# Surrogate-model predictions for possibly hypothetical materials (not calculations)

With ML-HSE06 on a learned potential's paths, we obtain for vacancy-mediated Ag self-diffusion in Ag₂GeS₃ (space group P2₁/c) (ion charge: 1, path: the easiest) a migration barrier of 0.25 eV.
With ML-HSE06 on a learned potential's paths, we obtain for migration of the Ti interstitial in Ba₃O₅Ti (space group P4/ncc) (ion charge: 2, path: the easiest) a migration barrier of 1.23 eV.